Estimated by a model fitted to DFT

| compound | case | functional | E_bind (positive = bound) for Ge(Al)• + W(Al)••• -> (Ge(Al)-W(Al))•••• [eV] |
|---|---|---|---|
| θ-aluminium oxide | W-for-Al substitution paired with a Ge-for-Al substitution | ML-estimated HSE06 | -1.55 |